Estimated by a model fitted to DFT

Calculations on the cubic Laves phase ScNi2(100)/AlB2-type YSi2(11-20) interface with surrogate r2SCAN+rVV10 yield a W_sep of 2.94 J/m2.
With surrogate r2SCAN+rVV10, we obtain for the hexagonal Zr(0001)/B2 TbMg(100) interface a W_sep of 2.67 J/m2.
With surrogate r2SCAN+rVV10, we obtain for I4/mcm TiSb2(110) on Pnma YScO3(110) (remark: this method failed a lab check: work of separation) a W_sep of 1.67 J/m2.
With surrogate r2SCAN+rVV10, we obtain for the delafossite PtCoO2(0001)/cubic ThN(100) interface a W_sep of 5.2 J/m2.
Calculations on the rhombohedral LaCuO2(01-12)/wurtz-stannite Cu2HgSiS4(010) interface with surrogate r2SCAN+rVV10 yield a W_sep of 0.71 J/m2.
With surrogate r2SCAN+rVV10, we obtain for the orthorhombic CoGe2(110)/face-centered cubic Ni(110) interface a W_sep of 4 J/m2.
Calculations on the tetragonal LaCuOSe(102)/hexagonal SrP(10-10) interface with surrogate r2SCAN+rVV10 yield a W_sep of 1.04 J/m2.
Calculations on the cubic CeO2(111)/orthorhombic Y3TaO7(110) interface with surrogate r2SCAN+rVV10 yield a W_sep of 2.13 J/m2.